{"compound": "C12H9ClO3", "space_group": "P-1", "method": "ML-r2SCAN+rVV10", "mean electron effective mass [m_e]": 7}
{"compound": "SrPuO2N", "space_group": "P4/mmm", "method": "ML-DFT (r2SCAN)", "hole mass [m_e]": 1.3}
{"compound": "BaCu₂Te₂", "space_group": "Pnma", "system": "(100) surface plane", "method": "ML-DFT (r2SCAN)", "ionization energy [eV]": 3.5}
{"compound": "YbAgSi", "space_group": "P-62m", "method": "ML-DFT (r2SCAN)", "phonon-limited resistivity at 300 K [μΩ cm]": 41}
{"compound": "Y₅Sn₃ in contact with AlP(110)", "method": "ML-DFT (r2SCAN)", "interface energy [J/m²]": -0.1}
{"compound": "Ta₃Pt", "space_group": "P-4m2", "method": "ML-DFT (r2SCAN)", "remark": "without LO-TO splitting", "highest zone-center phonon frequency [cm-1]": 234}
{"compound": "Cu(110)/Cu₂ZnSiTe₄(110)", "method": "ML-r2SCAN+rVV10", "remark": "this method failed a lab check", "work of separation [J/m²]": 1.6}
{"compound": "Sr3Ti on amorphous HfO2", "method": "ML-DFT (r2SCAN)", "remark": "a learned potential made the glass; this method failed a lab check", "effective work function [eV]": 3.2}
{"compound": "SrTe(100) covered by TiN(100)", "method": "ML-r2SCAN+rVV10 with HSE06 band edges", "remark": "this method failed a lab check", "electron barrier [eV]": 0.4}
{"compound": "Au₅Be₄Cd", "space_group": "P4/mmm", "system": "(105) surface plane", "method": "ML-DFT (LDA)", "surface energy [J/m2]": 1.2}
{"compound": "NbB in contact with BP(110)", "method": "ML-r2SCAN with HSE06 band edges", "remark": "this method failed a lab check", "electron barrier [eV]": 1.4}
{"compound": "Ti₃Mn₂Zn₂P₂S₁₅", "space_group": "Pm", "method": "ML-DFT (r2SCAN)", "static dielectric constant": 13}
{"compound": "amorphous Ge61Te25Se14", "method": "ML-r2SCAN+rVV10", "remark": "a learned potential made the glass", "formation energy [eV/atom]": 0.1}
{"compound": "KGd₃O₂NI₃", "space_group": "C2/m", "method": "ML-r2SCAN+rVV10", "predicted band gap [eV]": 2.4}
{"compound": "CdZnGe₂P₄", "space_group": "I-4", "system": "In-on-Cd substitution, in the growth that favours it most", "method": "ML-r2SCAN with HSE06 band edges", "remark": "further charges may be stable", "formation energy with Fermi level in mid gap [eV]": 0.2}
{"compound": "InN(11-20)/BaZrO₃(110) interface", "method": "ML-r2SCAN+rVV10 with HSE06 band edges", "valence offset (film less substrate) [eV]": 1.6}